Formula	Space group	Case	Functional	Remark	Result
KMg5Sn2	Immm	(001) surface	ML-RPBE	-	Ead of H using RPBE -0.1 eV
PuTl2Se3	C2/m, No. 12	-	ML-r²SCAN+rVV10	-	estimated band gap 0.2 eV
Ag3Sb/c-BN(110)	-	-	ML-DFT-r2SCAN	-	specific interface energy γi 3.6 J m-2
InLiSb4	Pnma, No. 62	Sc_Sb center, Δμ at the growth limit of lowest defect ΔHf	ML-r²SCAN with HSE06 band edges	further charges may be stable	ΔHf (EF = E_VBM + Eg/2) 2.0 eV
amorphous Hf78La17Si5 oxide	-	-	ML-r²SCAN+rVV10	a learned potential made the glass	Young's modulus 128 GPa
MoRe on amorphous Al2O3	-	-	ML-DFT-r2SCAN	a learned potential made the glass	unrelaxed work of separation 2.4 J m-2
GaAsSb (Sb content 93.75%)/InAlAs (In content 18.75%) grown on InP(001)	-	-	ML-HSE06 + SOC	this method failed a lab check	electron barrier from the first layer into the second layer -0.1 eV
Zn15Ga	P-6m2	-	ML-DFT-r2SCAN	-	plasma frequency 8.0 eV
amorphous (Al2O3)0.58(Ta2O5)0.42	-	-	ML-r²SCAN with HSE06's shift	a learned potential made the glass; this method failed a lab check	estimated band gap energy by the Tauc method 4.9 eV
P-6m2 MoP(0001) on Ia-3d Y3Al5O12(110)	-	-	ML-r²SCAN+rVV10 with HSE06 band edges	this method failed a lab check	n-type barrier height 2.0 eV
monolayer WSe2 on Ti(11-20)	-	-	ML-r²SCAN+rVV10	-	unrelaxed work of separation W_sep 1.7 J m-2
PbHfO3/KNbO3 on CaZrO3(001)	-	-	an ML model of a dielectric-dependent hybrid + SOC	this method failed a lab check	electron barrier from the first layer into the second layer -0.9 eV
Cu2MgYGe2	P-3m1, No. 164	-	ML-DFT-r2SCAN	-	shear modulus 56 GPa
Cd2RbCsI6	Pmn21, No. 31	-	ML-r²SCAN+rVV10	-	shear modulus 6 GPa
Na3YGa14RuAuO29	C2	(110) surface	ML-DFT-r2SCAN	-	γ_surf 1.0 J m-2
CaMn4CuGe	P63/mmc	-	ML-r²SCAN, quasi-harmonic to first order	-	mean linear thermal expansion coefficient at 300 K from r2SCAN 16 ppm/K
AlKO2(10-14) surface	R-3m, No. 166	-	ML-r²SCAN+rVV10	-	γ_surf 0.6 J m-2
Ba0.5Pb0.5Hf0.5Ti0.5O3/LaAl0.25Sc0.75O3 on K0.5Ag0.5NbO3(001)	-	-	an ML model of a dielectric-dependent hybrid + SOC	this method failed a lab check	electron barrier from the first layer into the second layer 2.2 eV
SnHf2C(10-10) surface	P63/mmc, No. 194	-	ML-DFT-r2SCAN	-	work function 3.7 eV
Sc4SiTe3(111) surface	P2/c, No. 13	-	ML-DFT-r2SCAN	-	γ_surf 0.6 J m-2
K2Cs2B10O17	C2/c, No. 15	-	ML-DFT-r2SCAN	-	shear modulus 19 GPa
PdCuCl6	C2/m, No. 12	-	ML-DFT-HSE06	-	estimated band gap 1.6 eV
NiLa3GeS7(1-10) surface	P1, No. 1	-	ML-DFT-r2SCAN	-	γ_surf 0.6 J m-2
InGaAs (In content 93.75%)/AlP grown on GaP(001)	-	-	ML-HSE06 + SOC	this method failed a lab check	electron barrier from the first layer into the second layer 0.4 eV